Properties predicted by machine learning for materials that may not exist:

- V-terminated cubic perovskite-structured SrVO3(001) covered by Ag(001): ML-r²SCAN+rVV10 (remark: this method failed a lab check) work of interfacial separation per unit area 0.97 J/m²
- La-terminated X1 oxyorthosilicate-structured La2SiO5(010) covered by Pb(111): ML-r²SCAN+rVV10 (remark: this method failed a lab check) work of interfacial separation per unit area 0.49 J/m²
- B-type pentoxide-structured Ta2O5(111) covered by Ba(110): ML-r²SCAN+rVV10 (remark: this method failed a lab check) work of interfacial separation per unit area 1.67 J/m²
- zircon-structured YPO4(100) covered by Li(110): ML-r²SCAN+rVV10 (remark: this method failed a lab check) work of interfacial separation per unit area 0.85 J/m²
- Co(0001) on Mo-ended MoC(0001) (tungsten carbide structure): ML-r²SCAN+rVV10 (remark: this method failed a lab check) work of interfacial separation per unit area 4.88 J/m²
- wolframite-structured ZnWO4(010) covered by Pt(001): ML-r²SCAN+rVV10 (remark: this method failed a lab check) work of interfacial separation per unit area 0.91 J/m²
- SiO2(0001) (quartz type) covered by Ag(001): ML-r²SCAN+rVV10 (remark: this method failed a lab check) work of interfacial separation per unit area 0.31 J/m²
- Sn(100) on GaPO4(01−12) (berlinite structure): ML-r²SCAN+rVV10 (remark: this method failed a lab check) work of interfacial separation per unit area 0.50 J/m²